The numbers that follow are not calculations or measurements: all are machine-learned estimates of what the specified method would give. Some random noise has been added.

Q: What is the estimated DFT (r2SCAN) work of separation (relaxed separated slabs minus the joined interface, per unit area, with the impurity on its preferred side) for In(101) on Ti5Si3(10-10) with 9.7 atoms of nitrogen per square nanometre where the two meet (remark: not checked against measurements)? A: 0.4 J m-2.
System: the Sb(0001)-on-NiSi(111) interface carrying oxygen at a dose of 7.0e14 cm^-2 (remark: this method has passed no lab check, and failed one on pairs that react); functional: estimated r2SCAN+rVV10; relaxed adhesion energy (work per area to split the interface, minimized over which surface keeps the impurity): 0.71 J m-2.
Evaluating the film-substrate work of separation (including relaxation, with the impurity remaining on the surface where it is more stable) for a film of Pt(111) on ZnO(10-10) with 5.0 atoms/nm² of chromium at the interface (remark: this method failed a lab check: a work of adhesion's change between two substrates) with estimated r2SCAN+rVV10 gives 2.6 J m-2.
For the relaxed work of adhesion of Al3Sc(111) in contact with B-terminated VB2(0001) across an interface containing chlorine at an areal density of 12.1 nm^-2 (remark: this method has passed no lab check, and failed one on pairs that react), estimated r2SCAN+rVV10 yields 0.3 J m-2.
Property: work of separation; system: Cr(110) on N-terminated ε-TaN-type TaN(11-21) with aluminum at an areal density of 4.3 nm^-2 trapped beneath the film (remark: not checked against measurements); estimated DFT (r2SCAN) value: 2.7 J m-2.
Applied to the V(110)/LaInO3(100) interface after the addition of 7.4 atoms/nm² of nitrogen (remark: this method failed a lab check: a work of adhesion's change between two substrates), estimated r2SCAN+rVV10 gives the relaxed separation work as about 1.7 J m-2.
In the estimated DFT (r2SCAN) description of Ir(111)/Pt-terminated PtCoO2(0001) with sulfur at an areal density of 8.3 nm^-2 between film and substrate (remark: not checked against measurements), the relaxed work of separation (cost per unit area of detaching the film, with the impurity on the more favourable face) is 2.10 J m-2.
The work of adhesion (energy per area to part the interface into relaxed surfaces, leaving the impurity where the energy is lower) for Pd(001) on β-silicon nitride-type Si3N4(0001) with an amount of oxygen equivalent to 0.90 ML where the two meet (remark: this method failed its lab check), according to estimated r2SCAN+rVV10, is 2.5 J m-2.
Estimated relaxed work of separation for an overlayer of RuAl(110) on YOF(0001) with 8.1e14 fluorine atoms per square centimetre at the buried interface (remark: not checked against measurements) (estimated DFT (r2SCAN)): 0.2 J m-2.
The value we adopt for the estimated r2SCAN+rVV10 relaxed separation work (lower of the values for leaving the impurity on the film or on the substrate) of a film of Al(001) on LaScO3(100) with a sheet density of 7.7e14 fluorine atoms per cm² at the interface (remark: this method failed a lab check: a work of adhesion's change between two substrates) is 2.1 J m-2.
The short answer is that the estimated DFT (r2SCAN) relaxed work of separation (impurity left on the energetically preferred surface) for the Nb(110)/SrO-terminated SrTiO3(001) junction incorporating fluorine at 0.20 monolayer coverage (remark: not checked against measurements) is 0.5 J m-2.
For the RuAl(110)/LaAlO3(10-14) stack with 1.1e15 hydrogen atoms per square centimetre between the layers (remark: not checked against measurements), the relaxed work of separation (impurity left on the energetically preferred surface) at the estimated DFT (r2SCAN) level of theory is about 1.23 J m-2.
According to estimated DFT (r2SCAN), the separation energy per unit area (after relaxation, impurity kept on the side that minimizes the energy) for Cr(110) in contact with TiB(210) across an interface containing 3.8e14 atoms/cm² of sulfur (remark: not checked against measurements) equals about 3.2 J m-2.
The relaxed separation energy per unit area that estimated r2SCAN+rVV10 assigns to the In(101)/Mo-terminated SrMoO3(001) interface with chlorine at 0.38 monolayer coverage (remark: this method has passed no lab check, and failed one on pairs that react) is 0.63 J m-2.
The relaxed separation energy per unit area for the Tl(0001)/NbB(111) interface after the addition of carbon at a dose of 8.5e14 cm^-2 (remark: not checked against measurements), according to estimated DFT (r2SCAN), is about 0.7 J m-2.
Modelling a layer of Co(0001) on a substrate of ThO2(111) with 10.6 atoms/nm² of fluorine sandwiched between them (remark: this method failed a lab check: a work of adhesion's change between two substrates) with estimated r2SCAN+rVV10, one finds that the relaxed separation energy per unit area is 0.9 J m-2.
For a system consisting of the interface between Au(001) and Al-terminated Nb2AlC(0001) containing chlorine at an areal density of 5.0 nm^-2 (remark: this method has passed no lab check, and failed one on pairs that react), the estimated r2SCAN+rVV10 relaxed work of separation (impurity left on the energetically preferred surface) is about 1.9 J m-2.
